ML-HSE06 predicts that orthorhombic In6MgSr5As3P5 (space group Cmc21) has an electronic contribution to the dielectric constant of 9.7.
ML-r2SCAN+rVV10 predicts that Ag(001)/RhSi(001) (FeSi type) (remark: this method failed a lab check) has a work of separation of 2.09 J/m2.
ML-r2SCAN+U predicts that the (110) surface of MnNb2O6 (space group P42/mnm) has a valence band maximum below the vacuum level of 6.16 eV.
ML-r²SCAN predicts that Zr4V4Re6Mo3W4 (space group Cm) has a bulk elastic modulus of 251 GPa.
ML-r2SCAN+rVV10 gives melt-quenched amorphous SiO2–PbO–TiO2 (80 mol% SiO2, 16 mol% PbO, 4 mol% TiO2) (remark: a learned potential made the glass) a density (d) of 3.25 g/cm3.
ML-r²SCAN predicts that Ir and Pt on each other's sites in Ir3Pt14Au7 (space group Pc) (charge: 0) has a total energy change on exchanging the positions of two nearby atoms of -0.18 eV.
ML-r²SCAN gives tetragonal GaCd2CuTe4 (space group I-42m) an E_f of -0.42 eV/atom.
ML-r2SCAN+rVV10 gives a neutral K monovacancy in orthorhombic Zn4KP3 (space group Cmcm) (potassium chemical potential at its upper limit) a formation energy E_f of 2.11 eV.
ML-RPBE gives a (110)-oriented cubic SnPdCo2 surface (space group Fm-3m) a N adsorption energy (RPBE) of -0.15 eV.
ML-r2SCAN+rVV10 with HSE06 band edges predicts that a S monovacancy in triclinic Cs7Li7Th7TeWS22 (space group P-1) (under the most favorable growth conditions for the defect) (remark: further charges may be stable) has a formation energy (E_F = E_g/2) of 1.73 eV.
ML-r²SCAN predicts that a (20-1)-oriented monoclinic Rh3RuO6 surface (space group C2/m) (from the bulk band edges) has a valence band maximum below the vacuum level of 5.22 eV.
ML-r²SCAN predicts that HgCd3Te4 (space group P-4m2) has an ion-clamped dielectric constant (r²SCAN) of 8.7.
ML-r2SCAN+rVV10 gives orthorhombic SnMgCaAs2 (space group Cmc21) (at T = 300 K) an isotope-pure lattice thermal conductivity (LTC) of 2.06 W/mK.
ML-r2SCAN+rVV10 predicts that Hf(0001)/B-terminated HfB2(0001) (aluminium diboride type) (remark: this method failed a lab check) has a work of separation of 6.40 J/m2.
ML-r²SCAN predicts that a (001)-oriented orthorhombic Be2SiS2Br4 surface (space group Fdd2) has a surface energy per unit area of 0.08 J/m2.
ML-HSE06 gives interstitial O in Ge3SnO8 (space group P3221) (remark: further charges may be stable) an E(1-/0) - E_VBM of 3.24 eV.
ML-r2SCAN+rVV10 predicts that a (10-1)-oriented monoclinic C7H7Br2N surface (space group P21/c) has a valence band maximum below the vacuum level of 5.74 eV.
ML-r2SCAN+rVV10 predicts that hexagonal SNi2Sb (space group P-62m) has a predicted band gap E_g of 0.00 eV.
ML-r2SCAN+rVV10 gives amorphous Hf54Al31Si15 oxynitride with 30% N (remark: a learned potential made the glass) a density (d) of 7.12 g/cm3.
an ML model of a dielectric-dependent hybrid + spin-orbit coupling predicts that LaScO3/Y0.5Bi0.5Al0.25Sc0.75O3 on PrScO3(001) (remark: this method failed a lab check) has a valence band lineup (LaScO3 measured from Y0.5Bi0.5Al0.25Sc0.75O3) of -0.93 eV.
ML-r2SCAN+D3 predicts that amorphous Sb6As9Se55Te30 (remark: a learned potential made the glass) has an E_form of 0.04 eV/atom.
ML-r²SCAN gives monoclinic Ge8Sn3 (space group C2/m) a ρ(300 K) of 41.3 μΩ-cm.
ML-r²SCAN predicts that Ni4B3 on Si(110), with segregated Ba has an interfacial energy γ of 0.63 J/m2.
ML-r2SCAN with HSE06's shift predicts that amorphous Hf62Te20Si10Ta8 oxide (remark: a learned potential made the glass; this method failed a lab check) has a predicted Tauc bandgap E_g of 4.35 eV.
ML-r²SCAN predicts that Na7VGaP7Pt21 (space group P4/nmm) has a plasma energy ħω_p of 2.38 eV.
ML-r²SCAN gives cubic Au2Pd9Y (space group I-43m) an E_f of -0.32 eV/atom.
ML-r²SCAN gives amorphous Si94Sn6 oxide (remark: a learned potential made the glass) an E_form of -2.85 eV/atom.
ML-r²SCAN gives tetragonal Zn2Ru2SrC (space group P4/mmm) an E_f of -0.17 eV/atom.
ML-r²SCAN gives a-HfSiO4 covered by crystalline Rh3Sc, interfacial oxygen 4.5 nm⁻² (remark: a learned potential made the glass) an ideal work of separation with unrelaxed surfaces of 2.53 J/m2.
ML-r²SCAN gives the (100) surface of RhPt3 (space group P42/mnm) an electron work function of 5.33 eV.
ML-HSE06 gives hexagonal Sr3Mn(SO4)2(OH)6·3H2O (space group P63/mmc) a predicted band gap E_g of 4.54 eV.
ML-r2SCAN+rVV10 gives a monoclinic Gd3BiO3(100)/C15 MgCu2(111) stack (remark: this method failed a lab check) a work of separation of 1.73 J/m2.